Estimates, from a fitted model

# ML-estimated thermal conductivity [W/(m K)]; ML-estimated thermal expansion coefficient [10⁻⁶/K]; ML-estimated hardness [GPa]; ML-estimated mean atomic volume [Å³/atom]
H$_6$ZnO$_3$F$_2$ 1.79 21.4 1.2 8.62
Ga2Br3 1.32 29.8 0.59 31.0
BeAl$_{1.95}$Cr$_{0.05}$O$_4$ 23.8 7.1 18 8.25
ordered CaS$_{0.5}$Te$_{0.5}$ (space group R$\bar{3}$m) 4.89 14.3 2.3 27.5
HfCoAs 6.3 9.3 7.1 14.93
CuLaTe2 1.12 15.8 1.8 27.3
Cu$_{0.05}$Tl$_{0.95}$SbS$_2$ 0.77 18.9 0.42 26.6
Au$_5$C$_2$ 17.8 12.7 2.8 15.55
Ni$_3$SbSe$_4$ (space group I$\bar{4}$2m) 10.1 14.1 2.9 18.49
Sr$_2$YH$_{0.24}$RuO$_{5.76}$ 2.52 9.3 9 13.44
Rb$_2$Mg$_5$Sn$_3$ 2.08 25.5 1.8 30.4
K$_3$InSb$_2$ 1.01 26.1 1.3 37.7
NaInAg$_2$S$_3$ 0.52 18.4 1.1 22.1
MnAl1.3Ga0.7 10.3 14.7 5.9 15.10
Cu$_3$NbS$_{2.2}$Se$_{1.8}$ 2.87 11.5 3.4 21.2
Er$_2$GeS$_5$ 1.61 10.3 3.9 21.2